Machine-learning estimates, not calculations

At the surrogate r2SCAN+rVV10 level, orthorhombic BaAg2(112) grown on orthorhombic V2B3(111) shows an interface separation energy of 2.07 J/m^2. At the surrogate r2SCAN+rVV10 level, orthorhombic Pd7Se4(010) grown on cubic Laves phase LuIr2(100) shows an interface separation energy of 3.16 J/m^2. At the surrogate r2SCAN+rVV10 level, Fd-3m ZrMo2(111) on R-3 La4Ti3O12(0001) (remark: this method failed a lab check: work of separation) shows an interface separation energy of 2.52 J/m^2. According to surrogate r2SCAN+rVV10, body-centered cubic W(111) grown on zinc-blende AgI(111)B (remark: this method failed a lab check: work of separation) has an interface separation energy of 1.85 J/m^2. According to surrogate r2SCAN+rVV10, P4/mmm CuAu(001) on P63mc GaN(0001)A (remark: this method failed a lab check: work of separation) has an interface separation energy of 2.78 J/m^2. At the surrogate r2SCAN+rVV10 level, hexagonal close-packed Os(10-10) grown on hexagonal La10Si8O3(10-10) shows an interface separation energy of 3.93 J/m^2. According to surrogate r2SCAN+rVV10, monoclinic TiO(20-1) grown on body-centered cubic W(100) has an interface separation energy of 3.24 J/m^2. At the surrogate r2SCAN+rVV10 level, Fm-3m Ag(111) on I-42d CdSnAs2(110) (remark: this method failed a lab check: work of separation) shows an interface separation energy of 1.22 J/m^2.